Calculated results with some random noise added

{"compound": "alpha-GaN", "system": "Sc_Ga–Va_Ga complex", "method": "approximate HSE06", "remark": "Sc_Ga–v_Ga can rearrange into a lower defect", "transition level ε(-/2-) measured from the VBM [eV]": 1.58}
{"compound": "rutile TiO2", "system": "point defect Va_O", "method": "approximate HSE06", "remark": "sensitive to the host's soft mode", "transition level ε(+/0) measured from the VBM [eV]": 3.23}
{"compound": "rhombohedral LaAlO3", "system": "Ca_La–Si_Al complex", "method": "approximate HSE06", "transition level ε(+/0) measured from the VBM [eV]": 0.12}
{"compound": "β-Ga2O3", "space_group": "C2/m", "system": "Cl on O's site next to Hf on Ga's site", "method": "approximate HSE06", "complex binding energy (positive = bound) for neutral pair from neutral constituents [eV]": -1.53}